Formula; Symmetry; System; Functional; Remark; Result
Ge0.09375Si0.90625/Ge0.71875Si0.28125, pseudomorphic on Al0.125Ga0.875P(001); -; -; ML-HSE06 with spin–orbit coupling; this method failed a lab check; barrier height for electrons going from Si0.90625Ge0.09375 to Si0.28125Ge0.71875 0.26 eV
monolayer PtSe2 on Ru(0001); -; -; ML-r2SCAN+rVV10 with HSE06 band edges; this method failed a lab check; n-type barrier height 1.13 eV
monoclinic YBiO3; C2/m; 300 K; ML-r2SCAN+rVV10; -; kL (no isotope scattering) 3.5 W/(m·K)
ZnBeGaVN4; Pc; (010) surface; ML-r2SCAN; -; valence band maximum below the vacuum level 5.65 eV